Surrogate-model predictions

We ran estimated r2SCAN on migration of interstitial helium in Ga2O3 (space group C2/m) (β-phase, charge +2) and found that its activation energy for migration is 0.88 eV. When interstitial Cu next to interstitial H in 2H-MoS2 (space group P63/mmc) is calculated with surrogate HSE06 (remark: shallow levels aren't counted), the +2/0 thermodynamic level (from VBM) is 0.32 eV. We ran ML-estimated HSE06 on interstitially diffusing La carrying total charge +1 in Si (space group Fd-3m) (diamond-cubic) and found that its migration enthalpy is 1.49 eV. When the first-neighbour pair formed by one Sn atom in place of a host Si atom and interstitial Na in β-Si3N4 is calculated with ML-HSE06, the binding energy for all-neutral constituents is 1.06 eV.